Machine-learning estimates, not calculations

compound, case, functional, remark, +1/0 thermodynamic level (from VBM) [eV]
ferroelectric orthorhombic HfO2, first-neighbour pair formed by one H atom in an interstitial position and K substituting for Hf, ML-estimated HSE06, shallow levels aren't counted, 0.88